Estimated by a model fitted to DFT

Within ML-HSE06, Fe on the B sublattice adjacent to Mn on the B sublattice in hexagonal BN (remark: shallow levels aren't counted) is found to have a +2/+1 thermodynamic level below the CBM of 5.34 eV. A Mn atom at an interstitial site beside P on the N site in wurtzite GaN was studied in estimated HSE06 (remark: shallow levels aren't counted), where its depth of the +2/+1 level below the CBM equals 1.6 eV. B on Si's site next to S on N's site in orthorhombic Si2N2O was studied in ML-predicted HSE06 (remark: shallow levels aren't counted), where its transition level below conduction band (0/-2) equals 0.59 eV. A nearest-neighbor pair of niobium in place of one molybdenum atom and substitutional calcium on the molybdenum sublattice in bulk 2H-MoS2 was studied in ML-HSE06 (remark: shallow levels aren't counted), where its -2/-3 level below the conduction band minimum equals 0.29 eV. Within ML-predicted HSE06, a single C interstitial as a nearest neighbour of the Pd_Si substitutional defect in silicon (remark: shallow levels aren't counted) is found to have a charge transition level (0/-1) below the conduction band minimum of 0.39 eV. A complex of P in place of one Zr atom and P on the Zr site in Hf0.5Zr0.5O2 in hafnia's polar orthorhombic form, with Hf and Zr in alternate (001) planes was studied in estimated HSE06 (remark: shallow levels aren't counted), where its +2/0 transition level relative to the CBM (downward) equals 1.48 eV. Mg replacing a Ge atom paired with a F atom at an interstitial site in hexagonal GeO2 was studied in ML-HSE06 (remark: shallow levels aren't counted), where its ε(0/-1) measured down from the conduction band edge equals 3.43 eV. A single O interstitial immediately neighbouring a single Cu atom replacing Hf in monoclinic HfO2 was studied in ML-estimated HSE06 (remark: shallow levels aren't counted), where its distance of the 0/-1 level below the conduction band equals 4.31 eV.